Estimates, from a fitted model

# ML-estimated band-gap energy [eV]; ML-estimated volume per atom [Å³]
RbZnN = 1.3 19.50
TbHfTaO6 [Pnma, #62] = 4.3 12.50
GaN0.98As0.02 [P6_3mc, #186] = 3.1 11.63
SrH6C4O6 = 5.3 9.98
Ni3Ho2(AsS4)4 = 1.4 20.8
Cs4Cu0.99Pd0.01Sb2Cl12 = 1.2 31.3
Zn3CuI2O9 = 2.5 13.55
BeAg2SnS4 = 2.3 20.9
Te3GaCu2 = 0.67 26.3
BaKAg2S4 = 1.9 25.3
CuIn0.34Ga0.66Se2 = 1.4 22.7
Pb2CuGe2S6O = 1.9 22.5
GaSbTeO6 = 3.9 12.58
CsH2Au3O5F2 [P21/c] = 2.3 15.35
K2Ca6Gd3Bi5S19 = 1.8 24.9
AuGeKSe3 = 1.9 27.7
KCr2O4 = 1.0 12.58
Ce(SbO2)2 = 2.2 17.22
Al2SiPbSe6 = 2.3 25.4
Ba3Ta3ClO10 = 3.8 15.66
BaCu2GeSe2.8O1.2 = 2.0 21.7
AgSbSe1.6S0.4 = 1.0 24.2
SrCe2PdO5 = 2.1 14.41
La2.94Sm0.06LuSe6 = 1.3 26.6
Sr4NiBS7 = 1.8 22.5
ZnTe0.99O0.01 = 2.1 27.9
Rb2SeI2Br4 [Fm-3m, #225] = 1.7 35.8
K0.94Tl0.06YbP2O7 = 3.7 14.42
Mg1.4Cd0.6GeS4 = 3.0 21.4
Mo0.8W0.2Se2 = 1.5 20.1
CsNb0.98Ta0.02Se2O7 = 4.1 17.01
Na0.8K0.2SmGeO4 [Pna2_1, #33] = 4.9 14.34